These calculated values have been blurred a little, so none is exact

crystal, system, theory, binding energy (positive if they attract) (Al_In(0) + Zn_In(0) → Al_In–Zn_In(0)) [eV]
bixbyite In2O3, one Al atom in place of a host In atom directly beside the Zn_In substitutional defect, approximate HSE06, 0.2